Surrogate-model predictions

compound & symmetry & system & theory & result \\
\hline
3C-SiC & - & substitutional Te on the Si site directly beside the S_C substitutional defect & ML-predicted HSE06 & energy gain upon S_C(+2) + Te_Si(+2) + 2 e⁻ → S_C–Te_Si(+2) -0.82 eV \\
HfO2 & Pca21 & P at a site normally held by O immediately neighbouring Zr substituting for Hf & estimated HSE06 & Fermi-level-dependent binding energy at the conduction band's bottom -0.37 eV \\
monoclinic ZrO2 & - & Sb on Zr's site next to interstitial N & ML-HSE06 & equilibrium binding energy at the host's own trapped hole's level -0.08 eV \\
α-quartz SiO2 & - & Ga_O-Mg_Si pair & ML-estimated HSE06 & energy lowering upon pairing, Ga_O(+1) + Mg_Si(-1) → Ga_O–Mg_Si(0) 5.28 eV \\
alpha-GaN & - & complex of a C atom occupying a Ga site and Nb at a Ga site & estimated HSE06 & binding energy for all-neutral constituents 1.01 eV \\
bulk 2H-MoS2 & - & Ga on S's site next to interstitial Mo & ML-estimated HSE06 & binding energy for E_F pinned at the valence band's top 0.76 eV \\
tetragonal rutile SnO2 & - & one Sc atom in place of a host Sn atom paired with the Zn-on-Sn substitution at nearest-neighbour distance & ML-estimated HSE06 & E_B (neutral) 1.21 eV \\
diamond-cubic Ge & - & complex of Re substituting for Ge and a vacant Ge site & estimated HSE06 & charge-neutral pair binding energy 3.11 eV \\
Hf0.5Zr0.5O2 in hafnia's polar orthorhombic form, with Hf and Zr in alternate (001) planes & - & In on Zr's site next to a vacancy of O & ML-estimated HSE06 & pair binding energy (In_Zr(-1) + v_O(-1) → In_Zr–v_O(-2)) 0.89 eV \\
wurtzite AlN & - & S on N's site next to W on Al's site & ML-HSE06 & binding energy (positive if they attract) (S_N(+1) + W_Al(-1) → S_N–W_Al(0)) 1.49 eV \\
β-Ga2O3 & - & nearest-neighbour pair of a single K interstitial and Fe on the Ga sublattice & ML-HSE06 & neutral-state association energy 1.09 eV \\
InGaZnO4 & P2/m & substitutional La on the Ga site with substitutional Be on the In site as its nearest neighbour, an ordered alloy & surrogate HSE06 & binding energy with the Fermi level at the conduction band's bottom 0.55 eV \\
diamond cubic Si & - & defect pair of the vanadium interstitial and the vanadium interstitial & estimated DFT-HSE06 & binding energy (positive if they attract) (Fermi level at mid-gap) 0.85 eV \\
bixbyite In2O3 & Ia-3 & Li occupying one In site immediately neighbouring the As-on-O substitution & surrogate HSE06 & binding energy of the pair in charge state +1 4.19 eV \\